A fitted model's guesses for materials that may not exist (not simulated directly):

amorphous 71.3SiO$_2$–22.3BaO–6.4La$_2$O$_3$ (mol%)
functional: ML-r2SCAN with HSE06's shift
remark: a learned potential made the glass; this method failed a lab check
estimated Tauc gap: 6.43 eV